Properties predicted by machine learning (not first-principles results)

According to ML-r2SCAN+rVV10, R-3m RbHoSe2(0001) on Cmc21 Bi2SiO5(100) (remark: this method failed a lab check) has an interfacial work of separation of 0.44 J m⁻².